Surrogate-model predictions

{"compound": "α-quartz silica", "system": "Li–C complex (Li_{i}–C_{Si})", "method": "ML-HSE06", "remark": "shallow levels aren't counted", "transition level below conduction band (+2/+1) [eV]": 7.72}
{"compound": "monoclinic HfO2", "space_group": "P21/c", "system": "vacancy of Hf next to interstitial Mn", "method": "ML-predicted HSE06", "remark": "shallow levels aren't counted", "transition level below conduction band (-3/-4) [eV]": 0.57}
{"compound": "alpha-Al2O3", "space_group": "R-3c", "system": "interstitial H next to interstitial vanadium (V, which isn't a vacancy)", "method": "estimated HSE06", "remark": "shallow levels aren't counted", "transition level below conduction band (+2/+1) [eV]": 3.68}
{"compound": "β-gallium oxide", "system": "Se–N complex (Se_{O}–N_{O})", "method": "ML-HSE06", "remark": "shallow levels aren't counted", "transition level below conduction band (+3/+2) [eV]": 2.93}
{"compound": "hexagonal gallium nitride", "system": "Fe–Y complex (Fe_{i}–Y_{Ga})", "method": "surrogate HSE06", "remark": "shallow levels aren't counted", "transition level below conduction band (+2/+1) [eV]": 2.27}
{"compound": "4H-silicon carbide", "space_group": "#186", "system": "Zn–In complex (Zn_{Si}–In_{Si})", "method": "estimated HSE06", "remark": "shallow levels aren't counted", "transition level below conduction band (-1/-2) [eV]": 2.21}
{"compound": "cubic boron nitride", "system": "F–P complex (F_{i}–P_{N})", "method": "estimated HSE06", "remark": "shallow levels aren't counted", "transition level below conduction band (+1/-1) [eV]": 3.56}
{"compound": "rhombohedral perovskite lanthanum aluminate", "system": "Ta–Sc complex (Ta_{Al}–Sc_{Al})", "method": "ML-estimated HSE06", "remark": "shallow levels aren't counted", "transition level below conduction band (+1/0) [eV]": 0.51}